Machine-learning estimates, not calculations

[surrogate r2SCAN+rVV10] tetragonal ZrSiS(001) deposited on trigonal Hf2N2S(01-11) (remark: this method failed a lab check: work of separation): work of separation = 1.01 J/m2
[surrogate r2SCAN+rVV10] cubic CoAl(110) deposited on cubic CsPbBr3(110) (remark: this method failed a lab check: work of separation): work of separation = 0.7 J/m2